Properties predicted by machine learning for materials that may not exist

ML-r2SCAN+rVV10 with HSE06 band edges gives a tetragonal CoSn2(101)/hexagonal GaN(11-20) Schottky contact (remark: this method failed a lab check) an electron Schottky barrier of 1.14 eV.

ML-r2SCAN+rVV10 gives triclinic C8H18Cd2Br4Ag2O6 (P-1) a ΔE_f of -0.53 eV atom⁻¹.

ML-r²SCAN predicts that Hf36Sn18SbP17 (P-3m1) has an elastic shear modulus of 55 GPa.

ML-r²SCAN gives orthorhombic ZnIn2SiN4 (Pmn21) a m_e* of 0.196 mₑ.